Compound & Space group & System & Theory & Remark & Transition level above valence band (+1/0) [eV] \\
\hline
tricadmium silicate & P4/nmm & Se-on-O substitution & ML-DD-RSH-CAM & further charges may be stable & 1.90 \\
PbBiAlSe3S2 & P-1 & H at an interstitial site & ML-HSE06 & further charges may be stable & 1.09 \\
HfCa6O8 & Fm-3m & Al-on-Hf substitution & ML-HSE06 & further charges may be stable & 0.90 \\
boron trioxide & R-3c & vacant O site & ML-r2SCAN & further charges may be stable & 3.02 \\
Zn2Si2AsSb3 & C2 & vacant Sb site & ML-HSE06 & further charges may be stable & 0.20 \\
Mg4TeP3 & Pmm2 & Cr-on-Mg substitution & ML-r2SCAN+rVV10 with HSE06 band edges & further charges may be stable & 0.44 \\
AlAuTe2 & Ibam & I-on-Te substitution & ML-r2SCAN+rVV10 with HSE06 band edges & further charges may be stable & 1.31 \\
CrMg2N3 & P-1 & C-on-N substitution & ML-r2SCAN with HSE06 band edges & further charges may be stable & 0.43 \\
Sb2Te2Se & R-3m & H at an interstitial site & ML-HSE06 & further charges may be stable & 0.35 \\
CuGdS2 & P21/c & Sr-on-Gd substitution & ML-r2SCAN with HSE06 band edges & further charges may be stable & 0.06 \\
BPS4 & I222 & Ge on B's site & ML-HSE06 & further charges may be stable & 1.76 \\
MgBa2O3 & P-3m1 & C on Mg's site & ML-DD-RSH-CAM & further charges may be stable & 3.88 \\
MnLaSrN4 & P21/m & La-on-Mn antisite & ML-DD-RSH-CAM & further charges may be stable & 1.61 \\
Sr2As2O7 & C2/c & interstitial O & ML-HSE06 & further charges may be stable & 1.49 \\
indium antimonide & F-43m & Te-on-Sb substitution & ML-r2SCAN+rVV10 with HSE06 band edges & further charges may be stable & 0.35 \\
Mg3YCa3LiSeS7 & R3m & Fe-on-Li substitution & ML-r2SCAN with HSE06 band edges & further charges may be stable & 2.08 \\
Ba2AgSb & Fm-3m & Se on Sb's site & ML-r2SCAN+rVV10 with HSE06 band edges & further charges may be stable & 0.40 \\
strontium pyrovanadate & C2/m & H at an interstitial site & ML-DD-RSH-CAM & further charges may be stable & 3.66 \\
Pd3Bi7V2C7S15 & P212121 & F-on-S substitution & ML-r2SCAN with HSE06 band edges & further charges may be stable & 0.93 \\
lutetium oxyorthosilicate & C2/c & Mg-on-Lu substitution & ML-HSE06 & further charges may be stable & 0.34 \\
TaSmNaKO5 & P4/nmm & vacant Na site & ML-HSE06 & further charges may be stable; 4f levels left out & 0.63 \\
ScAgSe2 & P-3m1 & Sr-on-Ag substitution & ML-r2SCAN with HSE06 band edges & further charges may be stable & 1.46 \\
Ga4GeO7 & Pmn21 & In-on-Ge substitution & ML-r2SCAN with HSE06 band edges & further charges may be stable & 1.18 \\
Be2ZnSi3N6 & Pm & Al-on-Be substitution & ML-HSE06 & further charges may be stable & 5.16 \\
Sc2MgCaTeS4 & Cmc21 & Ho-on-Sc substitution & ML-HSE06 & further charges may be stable; 4f levels left out & 0.01 \\
yttrium orthovanadate & Cmcm & Mo-on-O substitution & ML-HSE06 & further charges may be stable & 3.83 \\
terbium vanadate & P21/c & native O interstitial & ML-r2SCAN with HSE06 band edges & further charges may be stable; 4f levels left out & 1.28 \\
strontium dialuminate & C2/c & vacant Al site & ML-r2SCAN with HSE06 band edges & further charges may be stable & 0.76 \\
CaAs10 & Cmc21 & Sn-on-As substitution & ML-r2SCAN with HSE06 band edges & further charges may be stable & 0.28 \\
AgZn2InTe4 & I-42m & In on Zn's site & ML-HSE06 & further charges may be stable & 1.51 \\
indium monosulfide & Pnnm & Cl-on-S substitution & ML-r2SCAN with HSE06 band edges & further charges may be stable & 2.09 \\
Th2Se5 & Pbcn & N on Se's site & ML-HSE06 & further charges may be stable & 0.01 \\